# ML estimates for possibly hypothetical materials (not simulated directly)

| formula | space group | method | plasma frequency [eV] |
|---|---|---|---|
| LaAu<sub>4</sub>Sn<sub>2</sub> | R-3 | ML-DFT (r2SCAN) | 3.2 |
| Ti2PTe2 | P6122 | ML-DFT (r2SCAN) | 2.5 |
| Au<sub>5</sub>SnSb<sub>2</sub> | P2<sub>1</sub>/m | ML-DFT (r2SCAN) | 4.8 |
| Ta<sub>6</sub>Mn<sub>16</sub>Al<sub>8</sub>Cr<sub>3</sub>In<sub>2</sub>Ga | Cmmm | ML-DFT (r2SCAN) | 2.0 |
| Sr<sub>2</sub>RhNi<sub>4</sub>Ta<sub>3</sub> | P-4m2 | ML-DFT (r2SCAN) | 2.9 |
| ErAuSn | Amm2 | ML-DFT (r2SCAN) | 2.3 |
| Ca4Y3Zn2Pd6 | Cmcm | ML-DFT (r2SCAN) | 2.9 |
| Al<sub>8</sub>Cr<sub>2</sub>Fe<sub>7</sub>Ir | C222 | ML-DFT (r2SCAN) | 2.3 |